Task: estimate the ML-r²SCAN+rVV10 with HSE06 band edges result for Pt2B(0001)/Ag2SiO3(011) (remark: this method failed a lab check).
Answer: n-SBH 0.67 eV

Q: What does ML-r²SCAN give for a (21-31) slab of AuPb2 (No. 180)?
A: The E_vac − EF is 3.93 eV.

Task: estimate the ML-r²SCAN with HSE06 band edges result for the InAlAs2(001)/LaPt5 interface (remark: this method failed a lab check).
Answer: n-SBH 0.57 eV

Q: What does ML-HSE06 + spin-orbit coupling give for CdSe/In0.6875Al0.3125As0.375Sb0.625 on GaSb(001) (remark: this method failed a lab check)?
A: The VBM of CdSe relative to In0.6875Al0.3125As0.375Sb0.625 is -1.25 eV.

Task: estimate the ML-HSE06, on the structure from r²SCAN result for La8W7Mo5O48 (P1).
Answer: optical dielectric constant 3.22

Q: What does ML-r²SCAN with HSE06 band edges give for the Cd2SeTe(001)/LaH2 interface (remark: this method failed a lab check)?
A: The n-SBH is -0.39 eV.

Task: estimate the ML-r²SCAN result for BiGa2RuO8 (No. 65) (remark: without LO-TO splitting).
Answer: highest optical phonon frequency at Γ 768 cm-1

Task: estimate the ML-r²SCAN+U result for MgZnV4O10 (Amm2) (remark: without LO-TO splitting).
Answer: highest optical phonon frequency at Γ 1022 cm-1